We used a machine-learned model to estimate what the named method would give for every value below; these are not calculations or measurements. Some random noise has been added.

In this work, the relaxed film-substrate work of separation for the Ag(111)/rock salt-type TiN(110) stack with an amount of carbon equivalent to 0.40 ML between the layers (remark: not checked against measurements) at the ML-predicted DFT (r2SCAN) level is 1.34 J/m².
Method: ML-predicted hybrid DFT (HSE06); property: pairing energy (isolated neutral defects minus neutral pair, positive if bound); structure: the Ni_Te substitutional defect in the first coordination shell of a single hydrogen atom replacing Mo in monolayer MoTe2; value: 2.1 eV.
For a film of Sn(100) on V-ended 211 MAX-type V2AlC(0001) with 13.1 atoms of nitrogen per square nanometre at the interface (remark: this method has passed no lab check, and failed one on pairs that react), ML-predicted r²SCAN+rVV10 gives the relaxed separation work (lower of the values for leaving the impurity on the film or on the substrate) as 1.4 J/m².
With exchange and correlation described by ML-predicted hybrid DFT (HSE06), the pairing energy (neutral pair from neutral constituents, > 0 is attractive) for Mn on Ge's site next to Ru on Si's site in zinc-blende SiGe (F-43m, an ordered alloy) is about 1.34 eV.
Property: pairing energy (positive means attraction) for neutral defects; system: the (V_Al–Se_O) defect complex in alpha-aluminium oxide (R-3c); ML-predicted hybrid DFT (HSE06) value: about 4.6 eV.
Turning to a Si vacancy adjacent to Be replacing Si in alpha-quartz silicon dioxide, the ML-predicted hybrid DFT (HSE06) E_bind (positive = bound) for neutral defects amounts to 2.64 eV.
Within ML-predicted DFT (r2SCAN), the interfacial segregation energy (energy at the preferred interface site, taking the semiconductor interior as zero) for one boron atom in place of a host Ge atom at the interface between TiSi2 and Ge(111) (remark: an idealized interface) comes to -1.0 eV.
ML-predicted hybrid DFT (HSE06) predicts the binding energy (positive if they attract) (between neutral defects) for a pair made of Hf-site Re and O-site Sb (Re<sub>Hf</sub>–Sb<sub>O</sub>) in hafnon (HfSiO<sub>4</sub>) to be 2.5 eV.
When the Ta(110)/ZrO2(101) (tetragonal zirconia type) boundary decorated with a sheet density of 2.9e14 zirconium atoms per cm² (remark: not checked against measurements) is treated with ML-predicted DFT (r2SCAN), the relaxed work of separation (impurity left on the energetically preferred surface) is 0.8 J/m².
The binding energy (positive if they attract) (between neutral defects) for the Bi(Sb)–Zrᵢ center in gallium antimonide, according to ML-predicted hybrid DFT (HSE06), is 0.19 eV.
The value we adopt for the ML-predicted DFT (r2SCAN) solute segregation energy (energy with the dopant at its preferred interface site less that with it in the semiconductor) of V5Si3 on SiGe(001) with boron occupying one Si site at the interface (remark: an idealized interface) is -1.60 eV.
Within ML-predicted r²SCAN+rVV10, the work of separation after relaxation for the interface between K(110) and TiAl-ended antiperovskite-type Ti3AlC(001) containing a sheet density of 8.7e14 magnesium atoms per cm² (remark: this method has passed no lab check, and failed one on pairs that react) comes to 0.6 J/m².
The value we adopt for the ML-predicted hybrid DFT (HSE06) E$_{bind}$ (energy released on pairing) for neutral defects of Mg on Zr's site next to interstitial Al in HfZrO4 (Pc, an ordered alloy) is 6.7 eV.
Modelling the interface between CuZn(110) and ζ-Fe2N-type Mo2C(111) containing 5.4e14 hydrogen atoms per square centimetre (remark: not checked against measurements) with ML-predicted DFT (r2SCAN), one finds that the relaxed adhesion energy (work per area to split the interface, minimized over which surface keeps the impurity) is 1.8 J/m².
Evaluating the work of separation for Fe(110) in contact with delafossite-type PdCoO2(01-12) across an interface containing magnesium at 1/2 monolayer coverage (remark: this method has passed no lab check, and failed one on pairs that react) with ML-predicted r²SCAN+rVV10 gives about 2.8 J/m².
The predicted relaxed film-substrate work of separation for the Os(0001)/HfO2(101) (tetragonal zirconia type) stack with 6.7e14 atoms/cm² of nitrogen between the layers (remark: this method failed a lab check: a work of adhesion's change between two substrates), using ML-predicted r²SCAN+rVV10, is 0.9 J/m².
